* CuZn(110) on LiCl(110) (rock salt structure): ML-r²SCAN+rVV10 with HSE06 band edges Schottky barrier height for electrons 4.11 eV